At the ML model of a dielectric-dependent hybrid + spin-orbit coupling level, a β-AlGaO₃/β-AlInₓGa₁₋ₓO₃ (x = 0.25) heterostructure, strained to β-Ga₂O₃ (−201) (remark: this method failed a lab check) shows a conduction band offset of β-AlIn₀.₂₅Ga₀.₇₅O₃ with respect to β-AlGaO₃ of -0.18 eV.
At the ML model of a dielectric-dependent hybrid + spin-orbit coupling level, a β-Ga₂Te₃/β-AlₓIn₁₋ₓGaO₃ (x = 0.75) heterostructure, strained to β-Al₁.₅In₀.₂₅Ga₀.₂₅O₃ (001) (remark: this method failed a lab check) shows a conduction band offset of β-Al₀.₇₅In₀.₂₅GaO₃ with respect to β-Ga₂Te₃ of 0.84 eV.
At the ML model of a dielectric-dependent hybrid + spin-orbit coupling level, CaSnO3/La0.5Y0.5Al0.25Sc0.75O3 on Ba0.5Pb0.5SnO3(001) (remark: this method failed a lab check) shows a conduction band offset of La₀.₅Y₀.₅Al₀.₂₅Sc₀.₇₅O₃ with respect to CaSnO₃ of 2.43 eV.
According to an ML model of a dielectric-dependent hybrid + spin-orbit coupling, a Sr₀.₅Pb₀.₅Hf₀.₅Ti₀.₅O₃/NaNbO₃ heterostructure, strained to CaHf₀.₇₅Ti₀.₂₅O₃ (001) (remark: this method failed a lab check) has a conduction band offset of NaNbO₃ with respect to Sr₀.₅Pb₀.₅Hf₀.₅Ti₀.₅O₃ of -0.98 eV.
At the ML model of a dielectric-dependent hybrid + spin-orbit coupling level, a SrZrₓTi₁₋ₓO₃ (x = 0.25)/BaZrO₃ heterostructure, strained to KTaO₃ (001) (remark: this method failed a lab check) shows a conduction band offset of BaZrO₃ with respect to SrZr₀.₂₅Ti₀.₇₅O₃ of 1.24 eV.
At the ML model of a dielectric-dependent hybrid + spin-orbit coupling level, a β-(AlₓGa₁₋ₓ)₂O₃ (x = 0.625)/β-Ga₂O₃ heterostructure, strained to β-Ga₂O₃ (001) (remark: this method failed a lab check) shows a conduction band offset of β-Ga₂O₃ with respect to β-Al₁.₂₅Ga₀.₇₅O₃ of -1.10 eV.
According to an ML model of a dielectric-dependent hybrid + spin-orbit coupling, a β-(AlₓIn₁₋ₓ)₂O₃ (x = 0.75)/β-AlInₓGa₁₋ₓO₃ (x = 0.5) heterostructure, strained to β-Ga₂O₃ (010) (remark: this method failed a lab check) has a conduction band offset of β-AlIn₀.₅Ga₀.₅O₃ with respect to β-Al₁.₅In₀.₅O₃ of -0.79 eV.
According to an ML model of a dielectric-dependent hybrid + spin-orbit coupling, a β-Al₀.₂₅In₀.₂₅Ga₁.₅O₃/β-AlGaO₃ heterostructure, strained to β-Ga₂O₃ (001) (remark: this method failed a lab check) has a conduction band offset of β-AlGaO₃ with respect to β-Al₀.₂₅In₀.₂₅Ga₁.₅O₃ of 0.89 eV.
According to an ML model of a dielectric-dependent hybrid + spin-orbit coupling, a BiScO₃/SrGeO₃ heterostructure, strained to BiAl₀.₅Lu₀.₅O₃ (001) (remark: this method failed a lab check) has a conduction band offset of SrGeO₃ with respect to BiScO₃ of -2.10 eV.
According to an ML model of a dielectric-dependent hybrid + spin-orbit coupling, β-Al0.5In0.5GaO3/β-Al0.25Ga1.75O3 on β-AlGaO3(010) (remark: this method failed a lab check) has a conduction band offset of β-Al₀.₂₅Ga₁.₇₅O₃ with respect to β-Al₀.₅In₀.₅GaO₃ of 0.47 eV.
At the ML model of a dielectric-dependent hybrid + spin-orbit coupling level, KNbO3/K0.5Ag0.5Ta0.25Nb0.75O3 on PbZr0.75Ti0.25O3(001) (remark: this method failed a lab check) shows a conduction band offset of K₀.₅Ag₀.₅Ta₀.₂₅Nb₀.₇₅O₃ with respect to KNbO₃ of 0.08 eV.
According to an ML model of a dielectric-dependent hybrid + spin-orbit coupling, Ba0.5Sr0.5Hf0.5Sn0.5O3/Ba0.5Pb0.5TiO3 on SrHf0.5Ge0.5O3(001) (remark: this method failed a lab check) has a conduction band offset of Ba₀.₅Pb₀.₅TiO₃ with respect to Ba₀.₅Sr₀.₅Hf₀.₅Sn₀.₅O₃ of -2.83 eV.
According to an ML model of a dielectric-dependent hybrid + spin-orbit coupling, an YₓBi₁₋ₓLuO₃ (x = 0.5)/BaSnO₃ heterostructure, strained to Ba₀.₅Pb₀.₅Sn₀.₅Ti₀.₅O₃ (001) (remark: this method failed a lab check) has a conduction band offset of BaSnO₃ with respect to Y₀.₅Bi₀.₅LuO₃ of -2.55 eV.
According to an ML model of a dielectric-dependent hybrid + spin-orbit coupling, a PbHfO₃/NaTaO₃ heterostructure, strained to KNbO₃ (001) (remark: this method failed a lab check) has a conduction band offset of NaTaO₃ with respect to PbHfO₃ of 0.15 eV.
At the ML model of a dielectric-dependent hybrid + spin-orbit coupling level, a β-(AlₓGa₁₋ₓ)₂O₃ (x = 0.75)/β-Ga₂O₃ heterostructure, strained to β-Al₀.₂₅Ga₁.₇₅O₃ (−201) (remark: this method failed a lab check) shows a conduction band offset of β-Ga₂O₃ with respect to β-Al₁.₅Ga₀.₅O₃ of -1.24 eV.
According to an ML model of a dielectric-dependent hybrid + spin-orbit coupling, a β-Al₁.₂₅In₀.₅Ga₀.₂₅O₃/β-Al₀.₇₅In₀.₅Ga₀.₇₅O₃ heterostructure, strained to β-Al₁.₂₅In₀.₅Ga₀.₂₅O₃ (001) (remark: this method failed a lab check) has a conduction band offset of β-Al₀.₇₅In₀.₅Ga₀.₇₅O₃ with respect to β-Al₁.₂₅In₀.₅Ga₀.₂₅O₃ of -0.38 eV.
At the ML model of a dielectric-dependent hybrid + spin-orbit coupling level, a KTaₓNb₁₋ₓO₃ (x = 0.75)/PbTiO₃ heterostructure, strained to SrHf₀.₅Sn₀.₅O₃ (001) (remark: this method failed a lab check) shows a conduction band offset of PbTiO₃ with respect to KTa₀.₇₅Nb₀.₂₅O₃ of -0.03 eV.
At the ML model of a dielectric-dependent hybrid + spin-orbit coupling level, a β-(InₓGa₁₋ₓ)₂O₃ (x = 0.25)/β-Ga₂O₃ heterostructure, strained to β-In₀.₅Ga₁.₅O₃ (010) (remark: this method failed a lab check) shows a conduction band offset of β-Ga₂O₃ with respect to β-In₀.₅Ga₁.₅O₃ of 0.30 eV.
At the ML model of a dielectric-dependent hybrid + spin-orbit coupling level, SrHfO3/KTa0.5Sb0.5O3 on Ba0.5Pb0.5TiO3(001) (remark: this method failed a lab check) shows a conduction band offset of KTa₀.₅Sb₀.₅O₃ with respect to SrHfO₃ of -1.43 eV.
According to an ML model of a dielectric-dependent hybrid + spin-orbit coupling, a KSbO₃/SrTiO₃ heterostructure, strained to KNbO₃ (001) (remark: this method failed a lab check) has a conduction band offset of SrTiO₃ with respect to KSbO₃ of 2.67 eV.
At the ML model of a dielectric-dependent hybrid + spin-orbit coupling level, a β-Al₀.₇₅In₀.₅Ga₀.₇₅O₃/β-Al₁.₂₅In₀.₅Ga₀.₂₅O₃ heterostructure, strained to β-Al₀.₇₅In₀.₂₅GaO₃ (−201) (remark: this method failed a lab check) shows a conduction band offset of β-Al₁.₂₅In₀.₅Ga₀.₂₅O₃ with respect to β-Al₀.₇₅In₀.₅Ga₀.₇₅O₃ of 0.43 eV.
According to an ML model of a dielectric-dependent hybrid + spin-orbit coupling, a LaₓBi₁₋ₓScO₃ (x = 0.5)/CaSnO₃ heterostructure, strained to LaScO₃ (001) (remark: this method failed a lab check) has a conduction band offset of CaSnO₃ with respect to La₀.₅Bi₀.₅ScO₃ of -0.73 eV.
At the ML model of a dielectric-dependent hybrid + spin-orbit coupling level, SrZr0.75Ti0.25O3/PbHfO3 on KNbO3(001) (remark: this method failed a lab check) shows a conduction band offset of PbHfO₃ with respect to SrZr₀.₇₅Ti₀.₂₅O₃ of -0.70 eV.
According to an ML model of a dielectric-dependent hybrid + spin-orbit coupling, PbHf0.75Ti0.25O3/Ba0.5Ca0.5Sn0.75Ti0.25O3 on PbSnO3(001) (remark: this method failed a lab check) has a conduction band offset of Ba₀.₅Ca₀.₅Sn₀.₇₅Ti₀.₂₅O₃ with respect to PbHf₀.₇₅Ti₀.₂₅O₃ of 0.17 eV.